As5S46Se49 glass was studied in ML-r²SCAN+D3 (remark: a learned potential made the glass), where its formation energy per atom equals 0.1 eV atom⁻¹.
Within ML-r2SCAN, Si0.59Al0.41OxNy glass (N/(N+O) = 0.26) (remark: a learned potential made the glass) is found to have a formation energy per atom of -2.4 eV atom⁻¹.
Within ML-r2SCAN, Si0.62Mg0.29Ti0.09OxNy glass (N/(N+O) = 0.09) (remark: a learned potential made the glass) is found to have a formation energy per atom of -2.8 eV atom⁻¹.
Sb37Se21Si7Te35 glass was studied in ML-r²SCAN+D3 (remark: a learned potential made the glass), where its formation energy per atom equals -0.1 eV atom⁻¹.
Within ML-r²SCAN+D3, Ge9Se64Te27 glass (remark: a learned potential made the glass) is found to have a formation energy per atom of 0.0 eV atom⁻¹.
Si0.73Al0.22Ti0.05OxNy glass (N/(N+O) = 0.27) was studied in ML-r2SCAN (remark: a learned potential made the glass), where its formation energy per atom equals -2.4 eV atom⁻¹.
Within ML-r2SCAN, amorphous Sb76Mg21Sr3 oxide (remark: a learned potential made the glass) is found to have a formation energy per atom of -2.1 eV atom⁻¹.
Within ML-r²SCAN+D3, amorphous Sb22Si7As5Te66 (remark: a learned potential made the glass) is found to have a formation energy per atom of 0.0 eV atom⁻¹.